Crystal	Space group	Theory	Plasma frequency [eV]
Ca2AgAu4Cu3	R-3m	ML-r2SCAN meta-GGA	5.16
Sc5In3Pd12Ru10	P4/mmm	ML-r2SCAN meta-GGA	3.50